tetragonal YCuOSe [P4/nmm], Y-site Mg (MgY)
functional: ML-HSE06 hybrid DFT
remark: further charges may be stable
acceptor ionization energy (−/0): 0.01 eV

orthorhombic AlAsS [Pca2_1], S-site Cl (ClS)
functional: ML-r2SCAN+rVV10 with HSE06 band edges
remark: further charges may be stable
acceptor ionization energy (−/0): 1.45 eV

orthorhombic Sr3WN4 [Pmn2_1], W-site vanadium
functional: ML-HSE06 hybrid DFT
remark: further charges may be stable
acceptor ionization energy (−/0): 1.03 eV

CuScZrS4 [Imma], interstitial Zr
functional: ML-HSE06 hybrid DFT
remark: further charges may be stable
acceptor ionization energy (−/0): 1.31 eV

cubic CN [F-43m], C-site Be (BeC)
functional: ML-DD-RSH-CAM
remark: further charges may be stable
acceptor ionization energy (−/0): 1.65 eV

cubic ordered In0.875Al0.125P [F-43m], vacancy on the P sublattice (VP)
functional: ML-r2SCAN with HSE06 band edges
remark: further charges may be stable
acceptor ionization energy (−/0): 1.25 eV

monoclinic LiGaW2O8 [P2/c], O-site N (NO)
functional: ML-r2SCAN with HSE06 band edges
remark: further charges may be stable
acceptor ionization energy (−/0): 1.97 eV

monoclinic Zn2As2Pd3S11 [P2_1], S interstitial (S_{i})
functional: ML-HSE06 hybrid DFT
remark: further charges may be stable
acceptor ionization energy (−/0): 1.61 eV

triclinic ZnIn2TeSe3 [P1], Te-site N (NTe)
functional: ML-r2SCAN+rVV10 with HSE06 band edges
remark: further charges may be stable
acceptor ionization energy (−/0): 0.55 eV

hexagonal Ba3(BiO3)P [P6_3/mmc], O-on-P antisite defect (OP)
functional: ML-r2SCAN with HSE06 band edges
remark: further charges may be stable
acceptor ionization energy (−/0): 1.15 eV

triclinic C32H26N2O4 [P-1], N interstitial (N_{i})
functional: ML-r2SCAN+rVV10 with HSE06 band edges
remark: further charges may be stable
acceptor ionization energy (−/0): 2.43 eV

orthorhombic Rb5Nb2S4Cl9 [Immm], vacancy on the Cl sublattice (VCl)
functional: ML-HSE06 hybrid DFT
remark: further charges may be stable
acceptor ionization energy (−/0): 1.43 eV

Sc2Se3 [Fddd], Ca on Sc's site
functional: ML-HSE06 hybrid DFT
remark: further charges may be stable
acceptor ionization energy (−/0): 0.00 eV

celsian (barium aluminosilicate), Al-site Mg (MgAl)
functional: ML-HSE06 hybrid DFT
remark: further charges may be stable
acceptor ionization energy (−/0): 1.07 eV

YBaO2Se [Cmc21], N on O's site
functional: ML-DD-RSH-CAM
remark: further charges may be stable
acceptor ionization energy (−/0): 1.60 eV

cubic copper niobium sulfide [P-43m], S-site F (FS)
functional: ML-r2SCAN with HSE06 band edges
remark: further charges may be stable
acceptor ionization energy (−/0): 2.56 eV

tetragonal BaMo4O8(PO4)2 [I-42m], O-site N (NO)
functional: ML-DD-RSH-CAM
remark: further charges may be stable
acceptor ionization energy (−/0): 2.56 eV

rhombohedral CdInSbTe [R3m], In-site Mg (MgIn)
functional: ML-HSE06 hybrid DFT
remark: further charges may be stable
acceptor ionization energy (−/0): 0.01 eV

tetragonal In2GeSe [I-42d], Ge-site Ga (GaGe)
functional: ML-HSE06 hybrid DFT
remark: further charges may be stable
acceptor ionization energy (−/0): 0.08 eV

LaY7O12 [C2/c], Ba on Y's site
functional: ML-r2SCAN with HSE06 band edges
remark: further charges may be stable
acceptor ionization energy (−/0): 1.09 eV

La2SiO5 [C2/c], Ru on Si's site
functional: ML-r2SCAN with HSE06 band edges
remark: further charges may be stable
acceptor ionization energy (−/0): 3.76 eV

monoclinic Ba2B4Se13 [P2_1/c], Se-site N (NSe)
functional: ML-HSE06 hybrid DFT
remark: further charges may be stable
acceptor ionization energy (−/0): 0.80 eV

monoclinic strontium thiocyanate [C2/c], N-site Si (SiN)
functional: ML-r2SCAN with HSE06 band edges
remark: further charges may be stable
acceptor ionization energy (−/0): 2.90 eV

BaSb2O6 [P-31m], N on O's site
functional: ML-HSE06 hybrid DFT
remark: further charges may be stable
acceptor ionization energy (−/0): 3.00 eV